These calculated values have been blurred a little, so none is exact

| crystal | symmetry | case | method | remark | result |
|---|---|---|---|---|---|
| beta-gallia | #12 | Zn(Ga)–Zn(Ga) | approximate HSE06 | the host may rearrange around Zn_Ga–Zn_Ga(+1) | binding energy (Fermi level at the host's own trapped hole's level, energy released on pairing) 0.16 eV |
| bixbyite indium sesquioxide | - | V(In)–H(i) | approximate HSE06 | - | binding energy (Fermi level at the conduction band minimum, energy released on pairing) 2.31 eV |
| monoclinic HfO2 | P21/c | Ca on Hf's site next to N on O's site | approximate HSE06 | - | binding energy (Ca(Hf) (q = -2) + N(O) (q = -1) → (Ca(Hf)-N(O)) (q = -3), energy released on pairing) -0.68 eV |
| diamond cubic silicon | - | P(Si)–C(i) | approximate HSE06 | - | binding energy (Fermi level in the middle of the gap, energy released on pairing) 0.54 eV |
| HfZrO4 | Pc | Y on Zr's site next to a vacancy of O, an ordered alloy | approximate HSE06 | - | binding energy (neutral pair from neutral constituents, energy released on pairing) 3.44 eV |
| zinc-blende AlAs | F-43m | Be on Al's site next to Si on Al's site | approximate HSE06 | - | binding energy (Be(Al) (q = -1) + Si(Al) (q = +1) → (Be(Al)-Si(Al)) (q = 0), energy released on pairing) 0.19 eV |
| w-aluminum nitride | - | O(N)–V(Al) | approximate HSE06 | v_Al can rearrange into a lower defect | binding energy (neutral pair from neutral constituents, energy released on pairing) 5.12 eV |
| germanium-I | - | N(Ge)–Sn(Ge) | approximate HSE06 | - | binding energy (Fermi level at the conduction band minimum, energy released on pairing) 0.3 eV |
| monoclinic zirconium oxide | #14 | N(O)–Ti(Zr) | approximate HSE06 | the host may rearrange around N_O(+3) | binding energy (N(O) (q = +3) + Ti(Zr) (q = 0) → (N(O)-Ti(Zr)) (q = +3), energy released on pairing) 1.45 eV |
| cubic yttrium(III) oxide | - | Zr(Y)–V(O) | approximate HSE06 | - | binding energy (Zr(Y) (q = -1) + V(O) (q = 0) → (Zr(Y)-V(O)) (q = -1), energy released on pairing) 0.29 eV |
| α-quartz GeO2 | P3121 | N on O's site next to N on O's site | approximate HSE06 | - | binding energy (neutral pair from neutral constituents, energy released on pairing) 1.31 eV |
| wurtzite GaN | P63mc | In on Ga's site next to interstitial N | approximate HSE06 | In_Ga–N_i(-1) is lower with its parts further apart | binding energy (Fermi level at the conduction band minimum, energy released on pairing) -0.34 eV |
| IGZO (InGaZnO4) | #10 | Al(Ga)–Sn(Ga), ordered arrangement of the alloy atoms | approximate HSE06 | - | binding energy (Fermi level at the conduction band minimum, energy released on pairing) -0.12 eV |
| zinc-blende SiGe | #216 | F(i)–H(i), ordered arrangement of the alloy atoms | approximate HSE06 | F_i can rearrange into a lower defect | binding energy (neutral pair from neutral constituents, energy released on pairing) 1.64 eV |
| α-quartz SiO2 | P3221 | Ga on Si's site next to Mg on Si's site | approximate HSE06 | the host may rearrange around Mg_Si(0) | binding energy (Ga(Si) (q = 0) + Mg(Si) (q = 0) → (Ga(Si)-Mg(Si)) (q = 0), energy released on pairing) 2.56 eV |
| 4H-silicon carbide | - | complex formed by a Si-on-C antisite defect and a vanadium-on-Si substitution | approximate HSE06 | - | binding energy (Si(C) (q = +1) + vanadium(Si) (q = +1) + h⁺ → (Si(C)-vanadium(Si)) (q = +3), energy released on pairing) 1.49 eV |
| cubic zinc(II) selenide | - | Al(Zn)–Li(Zn) | approximate HSE06 | - | binding energy (Al(Zn) (q = +1) + Li(Zn) (q = -1) → (Al(Zn)-Li(Zn)) (q = 0), energy released on pairing) 0.48 eV |
| carbon (C) | #227 | N(C)–H(i) | approximate HSE06 | - | binding energy (neutral pair from neutral constituents, energy released on pairing) 3.88 eV |
| cubic scandium(III) oxide | #206 | Al(Sc)–V(Sc) | approximate HSE06 | - | binding energy (Al(Sc) (q = 0) + V(Sc) (q = -3) → (Al(Sc)-V(Sc)) (q = -3), energy released on pairing) -0.27 eV |
| 2H-WS2 | P63/mmc | Re on W's site next to interstitial H | approximate HSE06 | the donor level of Re_W is probably too deep | binding energy (neutral pair from neutral constituents, energy released on pairing) 0.88 eV |
| molybdenite (molybdenum(IV) sulfide) | #194 | O(S)–V(Mo) | approximate HSE06 | - | binding energy (O(S) (q = 0) + V(Mo) (q = -2) → (O(S)-V(Mo)) (q = -2), energy released on pairing) 1.05 eV |
| tetragonal SrTiO3 | I4/mcm | F on O's site next to Sc on Ti's site | approximate HSE06 | sensitive to the host's soft mode; the perfect host can distort, which the reference lacks | binding energy (Fermi level in the middle of the gap, energy released on pairing) 0.03 eV |
| rock-salt magnesia | - | Ti(Mg)–H(i) | approximate HSE06 | - | binding energy (Ti(Mg) (q = 0) + H(i) (q = -1) → (Ti(Mg)-H(i)) (q = -1), energy released on pairing) 1.08 eV |
| CuAu-I ordered InGaAs2 | #115 | Sn(In)–H(i), ordered arrangement of the alloy atoms | approximate HSE06 | - | binding energy (neutral pair from neutral constituents, energy released on pairing) 0.01 eV |
| disilicon dinitride oxide (Si2N2O) | #36 | B(Si)–P(Si) | approximate HSE06 | - | binding energy (neutral pair from neutral constituents, energy released on pairing) 4.82 eV |
| zinc-blende gallium(III) arsenide | - | Si(As)–Si(Ga) | approximate HSE06 | - | binding energy (Fermi level in the middle of the gap, energy released on pairing) 0.97 eV |
| zircon-type hafnium orthosilicate | - | Al(Si)–Al(Si) | approximate HSE06 | - | binding energy (Al(Si) (q = -1) + Al(Si) (q = -1) → (Al(Si)-Al(Si)) (q = -2), energy released on pairing) -0.46 eV |